Machine-learning estimates, not calculations

BN (F4̄3m), Cu–vacancy pair moving on the B sublattice, zinc-blende, net charge -5 by ML-predicted HSE06 -> migration barrier 2.79 eV
CdTe, vacancy–Fe defect pair (V_Te–Feᵢ) by surrogate HSE06 -> binding energy (positive if they attract) (Fermi level at mid-gap) 0.2 eV
baddeleyite-type HfO₂, Br–vacancy defect pair (Br_O–V_O) by ML-estimated HSE06 (remark: shallow levels aren't counted) -> transition level below conduction band (-2/-3) 0.04 eV
ceria (CeO2) (Fm-3m), Hf on Ce's site next to Sc on Ce's site by estimated HSE06 -> binding energy (positive if they attract) (between neutral defects) 0.39 eV